Estimates for ideal, clean interfaces

When Fm-3m Na2S(111) on P21 Te2O5(001) is calculated with surrogate r²SCAN+rVV10, the work of separation is 0.51 J/m².
When NbSb2(20-1) (C2/m) grown on CaGe2O5(10-1) (P-1) is calculated with surrogate r²SCAN+rVV10 (remark: this method failed a lab check: work of separation), the work of separation is 0.92 J/m².
We ran surrogate r²SCAN+rVV10 on Pm-3m VIr3(100) on Pa-3 RuSe2(100) (remark: this method failed a lab check: work of separation) and found that its work of separation is 3.15 J/m².
We ran surrogate r²SCAN+rVV10 on Au(110) (Fm-3m) grown on ZrB12(110) (Fm-3m) and found that its work of separation is 3.15 J/m².